Machine-learning estimates, not calculations

We ran ML-estimated r²SCAN+rVV10 on a film of cubic RuSe2 (100) on rhombohedral KSmS2 (10-14) and found that its separation work is 0.73 J/m2.
We ran ML-estimated r²SCAN+rVV10 on a film of orthorhombic MoP2 (111) on trigonal La2O3 (0001) (remark: this method failed a lab check: work of separation) and found that its separation work is 1.08 J/m2.
We ran ML-estimated r²SCAN+rVV10 on a film of trigonal Te (10-10) on trigonal Mg3Nb6O11 (11-20) and found that its separation work is 1.46 J/m2.
We ran ML-estimated r²SCAN+rVV10 on a film of cubic LaRh2 (111) on cubic NiMnSb (111) and found that its separation work is 3.07 J/m2.